Surrogate-model predictions

RuAl(110) on Zr-ended SrZrO3(101) (orthorhombic perovskite structure)
functional: estimated r²SCAN+rVV10
remark: this method failed a lab check: a work of adhesion's change between two substrates
W_sep: 1.53 J/m^2

Pm-3m TiRe(111) on Pm-3m NdCd(100)
functional: estimated r²SCAN+rVV10
W_sep: 3.66 J/m^2

film of orthorhombic Ti₉Se₂(010) on α-Pt₂Si(101)
functional: estimated r²SCAN+rVV10
W_sep: 2.52 J/m^2

film of tetragonal MoO₂(001) on cubic CsPbCl₃(100)
functional: estimated r²SCAN+rVV10
remark: this method failed a lab check: work of separation
W_sep: 0.96 J/m^2

film of cubic LaMg₂(110) on cubic LaNi₂(100)
functional: estimated r²SCAN+rVV10
W_sep: 2.4 J/m^2

Fm-3m Pd(111) on Fm-3m La(100)
functional: estimated r²SCAN+rVV10
W_sep: 4.23 J/m^2

interface between La(001) and PbO(001)
functional: estimated r²SCAN+rVV10
remark: this method failed a lab check: a work of adhesion's change between two substrates
W_sep: 0.66 J/m^2

Cmcm LaRh(010) on P63mc GaN(10-10)
functional: estimated r²SCAN+rVV10
remark: this method failed a lab check: work of separation
W_sep: 1.94 J/m^2

film of SiO₂(100) (P4₁2₁2) on cubic CaO(100)
functional: estimated r²SCAN+rVV10
W_sep: 2.34 J/m^2

film of hexagonal Nb₂GaC(0001) on cubic LaN(100)
functional: estimated r²SCAN+rVV10
remark: this method failed a lab check: work of separation
W_sep: 2.43 J/m^2

Fd-3m LaRu2(100) on P-6m2 MoC(10-10)
functional: estimated r²SCAN+rVV10
W_sep: 4 J/m^2

film of tetragonal Pr₂O₂Te(101) on tetragonal Bi₂O₂Te(101)
functional: estimated r²SCAN+rVV10
W_sep: 1.29 J/m^2

film of cubic LaRu₂(110) on fcc Pt(110)
functional: estimated r²SCAN+rVV10
W_sep: 5.06 J/m^2

film of triclinic HfZrO₄(001) [baddeleyite (001)] on rock-salt NaI(100)
functional: estimated r²SCAN+rVV10
W_sep: 0.4 J/m^2

film of cubic KTaO₃(110) on orthorhombic CaTiO₃(100)
functional: estimated r²SCAN+rVV10
W_sep: 2.66 J/m^2

P-62m TaN(10-10) on P-3m1 Sc2C(10-10)
functional: estimated r²SCAN+rVV10
W_sep: 3.34 J/m^2

Pm-3m Cu3Au(110) on Pm-3n Mo3Si(100)
functional: estimated r²SCAN+rVV10
W_sep: 3.74 J/m^2

film of hexagonal LaCu₂(101̄1) on orthorhombic Y₄C₅(010)
functional: estimated r²SCAN+rVV10
W_sep: 2.23 J/m^2

film of rhombohedral KSmS₂(101̄1) on tetragonal Cu₂ZnGeS₄(110)
functional: estimated r²SCAN+rVV10
W_sep: 0.6 J/m^2

film of tetragonal NbP(001) on monoclinic Ba₃As₁₄(010)
functional: estimated r²SCAN+rVV10
remark: this method failed a lab check: work of separation
W_sep: 2.15 J/m^2

film of bcc Mo(110) on cubic Rb₂PtCl₆(100)
functional: estimated r²SCAN+rVV10
remark: this method failed a lab check: work of separation
W_sep: 0.62 J/m^2

film of tetragonal WSi₂(110) on tetragonal TaAs(103)
functional: estimated r²SCAN+rVV10
W_sep: 2.47 J/m^2

Im-3m Nb(110) on Fm-3m Ba2MgWO6(110)
functional: estimated r²SCAN+rVV10
remark: this method failed a lab check: work of separation
W_sep: 1.89 J/m^2

film of cubic ScPd₃(100) on cubic HfN(100)
functional: estimated r²SCAN+rVV10
W_sep: 3.08 J/m^2

film of γ-AgI(110) on rhombohedral CuRhO₂(101̄4)
functional: estimated r²SCAN+rVV10
W_sep: 0.83 J/m^2

film of L21 Co₂FeAl(110) on monoclinic Cu₂SnS₃(010)
functional: estimated r²SCAN+rVV10
remark: this method failed a lab check: work of separation
W_sep: 2.14 J/m^2

film of cubic YMg(111) on cubic TmMg(110)
functional: estimated r²SCAN+rVV10
W_sep: 1.89 J/m^2

film of monoclinic YTaO₄(001) on antiperovskite Sr₃BiN(100)
functional: estimated r²SCAN+rVV10
W_sep: 1.42 J/m^2

film of tetragonal ZnGeP₂(100) on orthorhombic AlGaN₂(100) [wurtzite (11-20)]
functional: estimated r²SCAN+rVV10
W_sep: 1.68 J/m^2

film of rock-salt TbTe(100) on CrB-type TaB(001)
functional: estimated r²SCAN+rVV10
W_sep: 2.02 J/m^2

film of cubic PbTiO₃(110) on rhombohedral LaAlO₃(101̄4)
functional: estimated r²SCAN+rVV10
W_sep: 3.21 J/m^2

film of cubic MgPd(111) on cubic Ni₃Ge(111)
functional: estimated r²SCAN+rVV10
W_sep: 3.02 J/m^2